Surrogate-model predictions

hexagonal boron nitride, Co–Ni complex (Co_{i}–Ni_{B})
functional: ML-estimated HSE06
binding energy of the complex (> 0 is attractive) for neutral defects: 5.02 eV